Estimated by a model fitted to DFT

1. Ge, P–Cu defect pair (P<sub>Ge</sub>–Cu<sub>i</sub>): surrogate HSE06 binding energy (positive if they attract) (P_Ge(+1) + Cu_i(+1) → P_Ge–Cu_i(+2)) -0.31 eV